All values below are estimates from a machine-learned model of what the named method would give, not calculations or measurements. Some random noise has been added.

Here the binding energy (neutral pair from neutral constituents, positive means attraction) for an Ag–N defect pair (Ag_Y–N_i) in cubic yttrium(III) oxide (No. 206) is given by ML-hybrid DFT (HSE06) as 1.5 eV.
For zinc at an interstitial site at the interface of Si(100) with an overlayer of a-Zr0.6Tm0.4O1.54N0.17 (remark: an idealized interface; a learned potential made the glass), the segregation energy (minimum dopant energy over interface sites minus its energy within the semiconductor) expected from ML-DFT (r2SCAN) is -4.59 eV.
Density functional theory with ML-DFT (r2SCAN) puts the best-site segregation energy (interface minus semiconductor interior) for an extra hydrogen atom between lattice sites at the Pt/SiGe(110) interface (remark: an idealized interface) at about -1.29 eV.
The value we adopt for the ML-hybrid DFT (HSE06) binding energy E_b (positive means attraction) for neutral defects of a substitutional La atom adjacent to a substitutional Zn atom in diamond-cubic germanium is 1.2 eV.
[ML-r2SCAN+rVV10] The relaxed work of separation (cost per unit area of detaching the film, with the impurity on the more favourable face) for a layer of Rh(001) on a substrate of SnO2(110) (rutile structure) with 1.2e15 magnesium atoms per square centimetre sandwiched between them (remark: this method failed a lab check: a work of adhesion's change between two substrates) is 2.4 J m⁻².
Density functional theory with ML-DFT (r2SCAN) puts the relaxed work of separation (impurity left on the energetically preferred surface) for the interface between Nb(110) and LaOCl(001) (matlockite structure) containing oxygen at 11.9 atoms per nm² (remark: not checked against measurements) at about 0.3 J m⁻².
ML-hybrid DFT (HSE06) puts the binding energy (positive if they attract) (between neutral defects) for Se on S's site next to interstitial B in 2H-MoS2 (P63/mmc) at about 0.5 eV.
Here the interfacial work of separation for Hf(0001) in contact with ZrO2(210) (polar orthorhombic hafnia structure) across an interface containing 11.2 atoms of titanium per square nanometre (remark: this method failed a lab check: a work of adhesion's change between two substrates) is given by ML-r2SCAN+rVV10 as 2.6 J m⁻².
Here the association energy for neutral defects (isolated defects minus complex) for Ag on Mg's site next to Mn on Mg's site in MgO (Fm-3m) is given by ML-hybrid DFT (HSE06) as about 4.7 eV.
